## Fe(110) deposited on tetragonal MoO2(101)
ML-r2SCAN+rVV10 results
remark: this method failed a lab check
interfacial work of separation: 3.25 J/m²

## MnBi(10-10)/Ar(110) interface
ML-r2SCAN+rVV10 with HSE06 band edges results
remark: this method failed a lab check
Ec − EF at the interface: 3.90 eV

## AgVO2 (space group Cmcm)
ML-r2SCAN+U results
hole mass: 1.91 m0

## β-Ga2O3(001)–Gd3Si5 interface
ML-r2SCAN with HSE06 band edges results
remark: this method failed a lab check; 4f levels left out
Ec − EF at the interface: -0.08 eV

## ZnO(000-1)–Ni4B3 interface
ML-DFT (r2SCAN) results
areal energy density of the interface: 1.25 J/m²

## MgSnN2 (magnesium tin nitride) (space group R3m)
ML-DFT (r2SCAN) results
electron effective mass m*: 0.166 m0

## MgGa2O4 (space group P4122), at 300 K
ML-DFT (r2SCAN) results
lattice thermal conductivity without isotope scattering: 28.4 W/m·K

## Sc3AsSe2 (space group R-3m)
ML-DFT (r2SCAN) results
E_form: -1.80 eV atom⁻¹